Surrogate-model predictions

hafnia [Pca2_1], Cu_Hf–Ba_Hf center by ML-DFT-HSE06 → binding energy Eb (Ba_Hf[0] + Cu_Hf[0] -> (Ba_Hf-Cu_Hf)[0], energy cost of separating the pair) 1.84 eV
beta-gallium(III) oxide [C2/m], Ti_Ga–Re_Ga center by ML-estimated DFT-HSE06 → binding energy Eb (Re_Ga[+3] + Ti_Ga[+1] -> (Re_Ga-Ti_Ga)[+4], energy cost of separating the pair) -1.04 eV
gallium nitride, Ni_i–Be_Ga center by surrogate DFT-HSE06 → binding energy Eb (Be_Ga[-1] + Ni_i[0] -> (Be_Ga-Ni_i)[-1], energy cost of separating the pair) 0.61 eV